At the ML-r2SCAN+rVV10 level, TaBSe (Cmcm) shows an imaginary part of the interband dielectric function at 5 eV of 10.4.

According to ML-DFT-r2SCAN, Ca3Pd7B2 (R-3) has an imaginary part of the interband dielectric function at 5 eV of 5.48.

At the ML-DFT-r2SCAN level, Sr4ZnGa3 (Pc) shows an imaginary part of the interband dielectric function at 5 eV of 4.52.

According to ML-DFT-r2SCAN, Sr3Au2In3 (Cmcm) has an imaginary part of the interband dielectric function at 5 eV of 4.47.